# Machine-learning estimates for real and hypothetical materials (not simulated directly)

Calculations on rutile-type SiO2 (110) with an Ag (111) overlayer with ML-r2SCAN+rVV10 with HSE06 band edges yield an electron injection barrier of 2.97 eV.
With ML-HSE06, we obtain for SrGaO4B [Ccc2] a high-frequency dielectric constant of 2.66.
Calculations on a film of NiAl (111) on Y3Al5O12 (110) with ML-r2SCAN+rVV10 with HSE06 band edges (remark: this method failed a lab check) yield an electron injection barrier of 1.83 eV.
With ML-r²SCAN, we obtain for AlZn2PdLa [Imm2] an intraband plasma frequency of 5.10 eV.
With ML-r2SCAN+rVV10, we obtain for BaNiAgSb2 [P4/nmm] a B_0 of 70 GPa.
Calculations on an In substitutional on As in Ca3Ge2As4 [P21/c] with ML-r2SCAN with HSE06 band edges (remark: further charges may be stable) yield an acceptor ionization energy (0/-1) of 0.65 eV.
Calculations on AuCr7V9C8 [P-3] with ML-HSE06 yield a predicted E_g of 0.00 eV.
Calculations on the (010) surface of KLiTe2 [C2] with ML-r2SCAN+rVV10 yield an ionization potential of 4.06 eV.
With ML-r²SCAN, we obtain for Ti alloyed with Fe (T = 500 K) a segregation free energy at grain boundaries (ΔF_seg) of -0.39 eV.
With ML-r²SCAN, we obtain for La2Si2AgGe2Pt3 [P1] a shear modulus μ of 51 GPa.
Calculations on Ba2NaSiO4F [I4/mcm] with ML-r²SCAN yield a CBM effective mass of 0.69 m₀.
With ML-r2SCAN and r2SCAN+rVV10, we obtain for Mg2SrAs2 [P-3m1] a static dielectric constant of 13.0.
With ML-r²SCAN, we obtain for dilute-limit Sr incorporation in Co [I-43m] a dissolution energy from the elemental solute of 4.12 eV.
With ML-r²SCAN, we obtain for Ga4Cu2La3 [C2/m] a shear modulus μ of 36.5 GPa.
With ML-RPBE, we obtain for the (110) surface of NbRhSb [F-43m] an E_ads(S) from RPBE of -2.00 eV.
Calculations on the InGaP2 (110)/YTe interface with ML-r²SCAN yield an interface energy E_int of -0.20 J m⁻².
With ML-HSE06, on the structure from r2SCAN+U, we obtain for Mn2CaO4 [P21/c] a high-frequency dielectric constant of 4.69.
With ML-HSE06 on a learned potential's paths, we obtain for interstitial Cl (Cl_{i}) diffusion in Tb5S10Se2Cl3 [P-1] (ion charge: -1, path: the easiest) a diffusion energy barrier of 0.66 eV.
Calculations on Y2Se3(1 0 -2) surface [P21/m] (from the bulk band edges) with ML-HSE06 yield an ionization potential of 6.33 eV.
Calculations on Os2SrRb2O7 [I4/mmm] with ML-HSE06 yield a high-frequency dielectric constant of 5.47.
Calculations on the (010) surface of Ca3CrN4 [Pmn21] (from the bulk band edges) with ML-r²SCAN yield an ionization potential of 2.86 eV.
With ML-r²SCAN, we obtain for W5Si3 on ZnO(0001) an interface energy E_int of 0.57 J m⁻².
Calculations on the Si (001)/YRh2 interface, with Er segregated at the interface with ML-r2SCAN with HSE06 band edges (remark: this method failed a lab check; 4f levels left out) yield an electron injection barrier of 0.43 eV.
With ML-r²SCAN, we obtain for PbB2Br8 [C2/c] an ε_elec from r2SCAN of 3.55.